Estimated by a model fitted to DFT

SrGa₄ (103) (I4/mmm)/Ir (111) (Fm3̄m) interface / estimated r2SCAN+rVV10 / work of separation per unit area: 3.26 J m⁻²
PtSe₂ (0001) (P3̄m1)/Cu₂CdGeS₄ (010) (Pmn2₁) interface / estimated r2SCAN+rVV10 (remark: this method failed a lab check: work of separation) / work of separation per unit area: 0.41 J m⁻²
Ti₅Si₃ (101̄0) (P6₃/mcm)/Ag (100) (Fm3̄m) interface / estimated r2SCAN+rVV10 / work of separation per unit area: 2.85 J m⁻²
CaNb₂O₄ (100) (Pbcm)/InP (100) (F4̄3m) interface / estimated r2SCAN+rVV10 / work of separation per unit area: 1.31 J m⁻²
HfMo₂ (111) (Fd3̄m)/SrSi₆N₈ (010) (Imm2) interface / estimated r2SCAN+rVV10 (remark: this method failed a lab check: work of separation) / work of separation per unit area: 3.43 J m⁻²
Fm-3m Pd(110) on P63/mmc AlTi4N3(0001) / estimated r2SCAN+rVV10 / work of separation per unit area: 5.3 J m⁻²
ThP (100) (Fm3̄m)/MoB₂ (011̄2) (R3̄m) interface / estimated r2SCAN+rVV10 / work of separation per unit area: 2.36 J m⁻²
NbN (100) (Fm3̄m)/PbTe (100) (Fm3̄m) interface / estimated r2SCAN+rVV10 (remark: this method failed a lab check: work of separation) / work of separation per unit area: 1.11 J m⁻²
NbAu₂ (112̄0) (P6/mmm)/BaS₃ (101) (P4̄2₁m) interface / estimated r2SCAN+rVV10 (remark: this method failed a lab check: work of separation) / work of separation per unit area: 1.96 J m⁻²
Ga₂Se₃ (010) (Cc)/CuBr (110) (F4̄3m) interface / estimated r2SCAN+rVV10 / work of separation per unit area: 0.79 J m⁻²
NbGa₃ (001) (I4/mmm)/Zr₃Si (100) (P4₂/n) interface / estimated r2SCAN+rVV10 / work of separation per unit area: 3.35 J m⁻²
NbRu (101) (P4/mmm)/K₃Bi (101̄0) (P6₃/mmc) interface / estimated r2SCAN+rVV10 (remark: this method failed a lab check: work of separation) / work of separation per unit area: 1 J m⁻²
PtIn₂ (111) (Fm3̄m)/ZrTe₃ (101̄) (P2₁/m) interface / estimated r2SCAN+rVV10 / work of separation per unit area: 0.91 J m⁻²
I41/amd LuVO4(100) on P-3m1 La2O2Se(0001) / estimated r2SCAN+rVV10 / work of separation per unit area: 0.98 J m⁻²
Li₃Sb (111) (Fm3̄m)/In₆S₇ (001) (P2₁/m) interface / estimated r2SCAN+rVV10 / work of separation per unit area: 0.7 J m⁻²
ThNi₂ (101̄0) (P6/mmm)/CdF₂ (111) (Fm3̄m) interface / estimated r2SCAN+rVV10 (remark: this method failed a lab check: work of separation) / work of separation per unit area: 1.98 J m⁻²
Al(001) on Sn-ended SrSnO3(010) (orthorhombic perovskite structure) / estimated r2SCAN+rVV10 (remark: this method failed a lab check: a work of adhesion's change between two substrates) / interface separation energy: 2.3 J m⁻²
Fm-3m Ir2P(110) on P4/n SrBr2(001) / estimated r2SCAN+rVV10 (remark: this method failed a lab check: work of separation) / work of separation per unit area: 0.69 J m⁻²
YMg (111) (Pm3̄m)/SrMg₂Sb₂ (101̄1) (P3̄m1) interface / estimated r2SCAN+rVV10 (remark: this method failed a lab check: work of separation) / work of separation per unit area: 1.24 J m⁻²
In (101) on a Nb₂C (011̄2) substrate / estimated r2SCAN+rVV10 (remark: this method has passed no lab check, and failed one on pairs that react) / interface separation energy: 2.62 J m⁻²
BaMoO₃ (100) (Pm3̄m)/RbHoSe₂ (101̄1) (R3̄m) interface / estimated r2SCAN+rVV10 (remark: this method failed a lab check: work of separation) / work of separation per unit area: 0.84 J m⁻²
TaSb₂ (001) (C2/m)/Ba₃W₂O₉ (011̄2) (R3̄c) interface / estimated r2SCAN+rVV10 (remark: this method failed a lab check: work of separation) / work of separation per unit area: 1.1 J m⁻²
ZrTe (101̄0) (P6̄m2)/Ru₅Si₃ (100) (Pbam) interface / estimated r2SCAN+rVV10 / work of separation per unit area: 2.04 J m⁻²
HgIn (112̄0) (R3̄m)/TiB₂ (101̄2) (P6/mmm) interface / estimated r2SCAN+rVV10 / work of separation per unit area: 2.24 J m⁻²
CrB (010) (Cmcm)/PbTiO₃ (110) (Pm3̄m) interface / estimated r2SCAN+rVV10 (remark: this method failed a lab check: work of separation) / work of separation per unit area: 2.44 J m⁻²
Rb₂TeCl₆ (110) (Fm3̄m)/BN (110) (F4̄3m) interface / estimated r2SCAN+rVV10 / work of separation per unit area: 0.29 J m⁻²
Fe (111) (Im3̄m)/Nb (110) (Im3̄m) interface / estimated r2SCAN+rVV10 / work of separation per unit area: 4.62 J m⁻²
NbIr₃ (100) (Pm3̄m)/La₂O₂Se (011̄1) (P3̄m1) interface / estimated r2SCAN+rVV10 (remark: this method failed a lab check: work of separation) / work of separation per unit area: 2.17 J m⁻²
Zn (0001) on a BaF₂ (110) substrate / estimated r2SCAN+rVV10 (remark: this method failed a lab check: a work of adhesion's change between two substrates) / interface separation energy: 0.41 J m⁻²
Sb (011̄5) (R3̄m)/Ir (110) (Fm3̄m) interface / estimated r2SCAN+rVV10 / work of separation per unit area: 2.97 J m⁻²
Hf₂Si (101) (I4/mcm)/ZrNi₃ (101̄0) (P6₃/mmc) interface / estimated r2SCAN+rVV10 / work of separation per unit area: 4.13 J m⁻²
Cr (110) on a SrMoO₃ (110) substrate / estimated r2SCAN+rVV10 (remark: this method has passed no lab check, and failed one on pairs that react) / interface separation energy: 2.84 J m⁻²